Neural-network predictions for materials that may not exist:

Ba3GeSe5 (space group I4/mcm)
functional: ML-r²SCAN
phonon free energy F_ph(200 K): -17.1 meV/atom

Y3Hf3InNiO13 (space group P21)
functional: ML-r²SCAN
largest site-resolved magnetic moment: 1.62 Bohr magnetons